Within ML-HSE06+SOC, InP0.4375Sb0.5625/In0.5Al0.5As on GaSb(110) (remark: this method failed a lab check) is found to have a hole barrier from the first layer into the second of 0.5 eV.